# Neural-network predictions for possibly hypothetical materials (not simulated directly)

ML MoTe₂ supported on Mo(100) was studied in ML-r2SCAN+rVV10 with HSE06 band edges (remark: this method failed a lab check), where its n-type SBH equals 0.68 eV. ML BiOBr supported on Au(111) was studied in ML-r2SCAN+rVV10 with HSE06 band edges (remark: this method failed a lab check), where its n-type SBH equals -0.08 eV. ML MoS₂ supported on graphite was studied in ML-r2SCAN+rVV10 with HSE06 band edges (remark: this method failed a lab check), where its n-type SBH equals 0.37 eV. ML BiOI supported on Pd(111) was studied in ML-r2SCAN+rVV10 with HSE06 band edges (remark: this method failed a lab check), where its n-type SBH equals -0.24 eV. ML BiOCl supported on Pd(110) was studied in ML-r2SCAN+rVV10 with HSE06 band edges (remark: this method failed a lab check), where its n-type SBH equals 0.01 eV. ML GeSe supported on Bi(011̄2) was studied in ML-r2SCAN+rVV10 with HSE06 band edges (remark: this method failed a lab check), where its n-type SBH equals 1.00 eV. Within ML-r2SCAN+rVV10 with HSE06 band edges, ML PdS₂ supported on Mg(0001) (remark: this method failed a lab check) is found to have an n-type SBH of 0.75 eV. ML ZrNCl supported on In(101) was studied in ML-r2SCAN+rVV10 with HSE06 band edges (remark: this method failed a lab check), where its n-type SBH equals 0.16 eV. ML WSi₂N₄ supported on Ru(101̄1) was studied in ML-r2SCAN+rVV10 with HSE06 band edges (remark: this method failed a lab check), where its n-type SBH equals 0.61 eV. Within ML-r2SCAN+rVV10 with HSE06 band edges, monolayer GaS on TiN(110) (remark: this method failed a lab check) is found to have an n-type SBH of 0.87 eV. Within ML-r2SCAN+rVV10 with HSE06 band edges, monolayer ZrSe2 on PtTe (remark: this method failed a lab check) is found to have an n-type SBH of 0.24 eV. Within ML-r2SCAN+rVV10 with HSE06 band edges, monolayer GaS on Td-WTe2 (remark: this method failed a lab check) is found to have an n-type SBH of 1.09 eV.